Rough figures, taken from calculations and perturbed at random

Q: What does approximate HSE06 give for one Zr atom in place of a host Al atom and the B-on-Al substitution on neighbouring sites in w-AlN?
A: The position of the +1/0 level above the VBM is 4.38 eV.

Task: estimate the approximate HSE06 result for the 1NN complex of a single Ti atom replacing Zr with one Ge atom in place of a host Zr atom in monoclinic ZrO2 (P21/c).
Answer: transition level above valence band (+1/0) 0.47 eV

Q: What does approximate HSE06 give for Bi on the Si sublattice directly beside a single Si interstitial in diamond cubic Si?
A: The transition level above valence band (+3/+1) is 0.14 eV.

Task: estimate the approximate HSE06 result for Mg on Si's site next to Zr on Si's site in α-quartz SiO2 (remark: Mg_Si–Zr_Si(0) has rearranged away from the named sites; the host may rearrange around Mg_Si–Zr_Si(0)).
Answer: transition level above valence band (0/-2) 3.5 eV

Q: What does approximate HSE06 give for a single B atom replacing Si immediately neighbouring C at a site normally held by N in β-Si3N4?
A: The ε(0/-1) − E_V is 1.78 eV.

Task: estimate the approximate HSE06 result for La at an Al site beside a La_Al substitution in sapphire (Al2O3).
Answer: transition level above valence band (+2/+1) 0.69 eV

Task: estimate the approximate HSE06 result for the N_O-Ti_Hf pair in monoclinic HfO2.
Answer: transition level above valence band (+2/-1) 1.94 eV

Q: What does approximate HSE06 give for a nearest-neighbor pair of Sr in place of one Hf atom and a N_O substitution in Hf0.5Zr0.5O2 in hafnia's polar orthorhombic form, with Hf and Zr in alternate (001) planes?
A: The transition level above valence band (+1/0) is 1.84 eV.

Task: estimate the approximate HSE06 result for the O monovacancy paired with a vacant O site at nearest-neighbour distance in rhombohedral LaAlO3 (R-3c).
Answer: +2/+1 level relative to the VBM 3.7 eV